Machine-learning estimates, not calculations

zircon-type ZrSiO4, La–Zn defect pair (La_Zr–Zn_Zr)
functional: surrogate HSE06
remark: shallow levels aren't counted
transition level above valence band (-2/-3): 1.73 eV

Ge (germanium), Sb–Fe defect pair (Sb_Ge–Fe_i)
functional: ML-estimated HSE06
binding energy (positive if they attract) (Sb_Ge(+1) + Fe_i(+1) → Sb_Ge–Fe_i(+2)): -0.28 eV

wurtzite AlN (space group P63mc), Fe on Al's site next to a vacancy of Al
functional: ML-predicted HSE06
remark: shallow levels aren't counted
transition level above valence band (+1/0): 0.93 eV

HfO2 (hafnium dioxide) (space group Pca21), As–Mo defect pair (As_Hf–Mo_Hf)
functional: estimated HSE06
binding energy (positive if they attract) (As_Hf(-3) + Mo_Hf(-3) → As_Hf–Mo_Hf(-6)): -0.58 eV